Values estimated by a neural network for known or invented materials (not first-principles results):

| crystal | symmetry | functional | electron effective mass [m_0] |
|---|---|---|---|
| K3Cs3As2Se4O4 | #2 | ML-r2SCAN+rVV10 | 0.64 |
| Bi3Cu5Y3O12 | #146 | ML-r2SCAN+U | 3.8 |
| Sn2Ba3O5S2 | #139 | ML-r2SCAN+rVV10, without spin-orbit coupling, over all directions | 0.238 |
| Y2VO8As | #119 | ML-DFT-r2SCAN | 1.81 |
| Ti2KCs5O7 | #2 | ML-DFT-r2SCAN | 0.59 |
| TiScSbO6 | #18 | ML-DFT-r2SCAN | 1.78 |
| NbIrSr2O6 | #11 | ML-DFT-r2SCAN | 0.90 |
| Y6Tb4Te15 | #12 | ML-DFT-r2SCAN | 0.50 |